* single-layer PdS2 in contact with Sn(101): ML-r2SCAN+rVV10 energy per unit area to separate the interface into unrelaxed slabs 0.43 J m⁻²
* ordered Zn0.75Mg0.25S (space group I4/m): ML-B3LYP low-frequency dielectric constant 8.1
* PdCo2Np4K4S9 (space group P-1): ML-DFT-r2SCAN (remark: without LO-TO splitting) ω_max(Γ) 320 cm^-1
* AlGe3N2 (space group P63/mmc), (10-12) face: ML-DFT-r2SCAN vacuum work function 4.74 eV
* 91.1ZnO·2.6Ga2O3·2.1In2O3·4.2SnO2 glass: ML-r2SCAN+rVV10 (remark: a learned potential made the glass) formation energy -1.58 eV/atom
* potassium phosphate tribasic (space group Pnma): ML-DFT-HSE06 electronic part of the relative permittivity (ε_el) 2.30
* Ge14Te47Se39 glass: ML-r2SCAN+rVV10 (remark: a learned potential made the glass) mass density 5.00 g/cc
* ScCuBaTeS2 (space group Cmcm): ML-r2SCAN+rVV10 hole effective mass 0.45 m_0
* amorphous Ti60Si40 oxide: ML-r2SCAN+rVV10 (remark: a learned potential made the glass) Young's modulus of elasticity 82 GPa
* Li-doped Ag at 550 K: ML-DFT-r2SCAN ΔG_seg at grain boundaries -0.09 eV
* Si0.56B0.35Te0.09O0.513N0.874 glass: ML-DFT-r2SCAN (remark: a learned potential made the glass) low-frequency dielectric constant 6.72
* AgMg(110) in contact with fluorite-type SrF2(111): ML-r2SCAN+rVV10 (remark: this method failed a lab check) interfacial cleavage energy 0.51 J m⁻²